Surrogate-model predictions

- crystalline InGaZnO4, with Ga and Zn ordered in rows, one F atom in place of a host O atom and the Se_O substitutional defect side by side: ML-estimated HSE06 Fermi-level-dependent binding energy at mid-gap 0.19 eV
- monoclinic HfO2 (P21/c), Zr_Hf substitution beside Re at a Hf site: ML-predicted HSE06 (remark: shallow levels aren't counted) transition level above valence band (+2/+1) 2.56 eV
- zinc-blende GaAs, As on Ga's site next to F on As's site: ML-HSE06 pair binding energy (As_Ga(+1) + F_As(+1) → As_Ga–F_As(+2)) 1.53 eV
- silicon, Pd on Si's site next to interstitial Cr: ML-estimated HSE06 binding energy of the complex formed via Pd_Si(-1) + Cr_i(+1) → Pd_Si–Cr_i(0) 1.36 eV
- zinc-blende GaP, Cl replacing a P atom paired with Si substituting for P: ML-predicted HSE06 binding energy (positive if they attract) (between neutral defects) 2.01 eV
- α-quartz SiO2, extra Fe atom between lattice sites as a nearest neighbour of Li at an interstitial site: ML-predicted HSE06 (remark: shallow levels aren't counted) +1/-1 thermodynamic level (from VBM) 6.43 eV
- beta-Si3N4, Zr occupying one Si site immediately neighbouring the Be_i defect: estimated HSE06 association energy for Zr_Si(-1) + Be_i(0) → Zr_Si–Be_i(-1) 1.05 eV
- beta-Ga2O3 (C2/m), O in place of one Ga atom beside Mn in place of one Ga atom: ML-predicted HSE06 (remark: shallow levels aren't counted) transition level for +3/+2 relative to the VBM 0.71 eV
- zinc-blende ZnS, La on Zn's site next to Sn on Zn's site: ML-estimated HSE06 binding energy of the pair in charge state +1 0.24 eV
- 2H-WSe2 (P63/mmc), Fe on W's site next to Ga on Se's site: surrogate HSE06 (remark: shallow levels aren't counted) transition level above valence band (0/-1) 0.71 eV
- rhombohedral LaAlO3, As on O's site next to In on La's site: ML-HSE06 fixed-charge binding energy for As_O(+7) + In_La(0) → As_O–In_La(+7) 0.87 eV
- 4H-carborundum, defect pair of a B substitutional on C and a vanadium substitutional on C: estimated HSE (remark: shallow levels aren't counted) (0/-) defect level above the top of the valence band 2.38 eV